Note: every value here is a machine-learned estimate of the named method's result; none was calculated or measured. Some random noise has been added.

For reference, the ML-estimated r2SCAN+rVV10 work of separation for rock salt-type VN(001) coated with Rh(111), with a sheet density of 3.3e14 H atoms per cm² at the boundary (remark: this method has passed no lab check, and failed one on pairs that react) is 2.0 J/m².
With ML-estimated r2SCAN, the bulk-to-interface transfer energy (dopant energy at the best interface site minus that in the semiconductor) for the Ni interstitial at an interface site in the Sc5Si3/Ge(001) stack (remark: an idealized interface) is -1.6 eV.
In the ML-estimated r2SCAN description of Be substituting for Si at the interface of amorphous Zr0.9Al0.1O1.95 on Si(001) (remark: an idealized interface; a learned potential made the glass), the minimum segregation energy (interface minus semiconductor interior, at the most favourable site) is -1.2 eV.
Result for the Hf_i defect at the interface of Si(111) with an overlayer of Al (remark: an idealized interface), ML-estimated r2SCAN level, segregation energy (dopant energy at the best interface site minus that inside the semiconductor): -2.99 eV.
Next is a monovacancy with two P and two Be substituted in its first shell in Ge (Fd-3m), where ML-estimated HSE06 puts the total complex binding energy (summed formation energies of the neutral constituents minus that of the neutral cluster) at 4.3 eV.
Applied to In(101) on rock salt-type HfN(001) with B at 1.17 monolayer coverage between them (remark: this method has passed no lab check, and failed one on pairs that react), ML-estimated r2SCAN+rVV10 gives the relaxed adhesion energy (work per area to split the interface, minimized over which surface keeps the impurity) as 2.24 J/m2.
If ML-estimated r2SCAN is used for substitutional In on the Si site at the junction of Mo3Ge and SiGe(110) (remark: an idealized interface), the resulting bulk-to-interface segregation energy is about -0.62 eV.
ML-estimated HSE06 puts the binding energy (separated minus paired, all defects neutral) for a complex of W at a site normally held by Ge and a single Si vacancy at nearest-neighbour separation in SiGe at about 2.33 eV.
The ML-estimated r2SCAN+rVV10 functional places the relaxed adhesion energy (work per area to split the interface, minimized over which surface keeps the impurity) for La-ended La2SiO5(010) (X1 oxyorthosilicate structure) covered first with 5.7e14 F atoms per square centimetre and then with TiN(001) (remark: this method failed a lab check: a work of adhesion's change between two substrates) at 1.93 J/m2.
Modelling a defect pair in Si (Fd-3m) with S occupying one Si site next to substitutional Ga on the Si site with ML-estimated HSE06, one finds that the binding energy (separated minus paired, all defects neutral) is 2.0 eV.
Result for an extra O atom between lattice sites at the Si(001) face beneath a layer of Re2P (relaxed from COD 9009204) (remark: an idealized interface), ML-estimated r2SCAN level, best-site segregation energy (interface minus semiconductor interior): -1.0 eV.
